Estimates, from a fitted model

compound | ML-estimated modulus of elasticity [GPa]
Ta2O2(SeO4) | 135
SiSnMo5P4 | 238
Al5Cu4Pt | 171
Sc2Nb3C4N | 419
Y0.85Yb0.15B5.7 | 193
O0.94Si0.06 | 19.8
Er3.99Y0.01Fe0.67Ga12 | 127
Sc3Cr3Si6N14 | 309
Lu0.5Sc0.5AlSi | 160
Tb3NbO7 (Fm-3m, #225) | 197
SrAl2Bi2O7 | 86
ZrB11.7Ge0.3 | 404
Zr3B2 | 221
Pr2SO6 | 114
Ca5Zn4P3N11 | 191
Hf0.6Nb0.4B | 418
Ta0.66Co0.34 | 213
Tm0.02Ho1.98O3 (Ia-3, #206) | 178
Ce(CuTe)3 | 64
DySiRu2O | 228
Y0.05BaSc0.95AgTe3 | 54
TaH2 | 176
HfZr3AlN | 210
Al2SnO5 | 248
HgH4N2 | 27.9
C14H8Ta2O3 | 25.0
Pr2Mn3Ag9Sb7 | 63
Eu3Hf2S7 | 90
Ta1.7Mn1.3 | 265
TiSi0.03C0.97 | 449
KH2WNO3 | 30.6
PrN5C3 | 75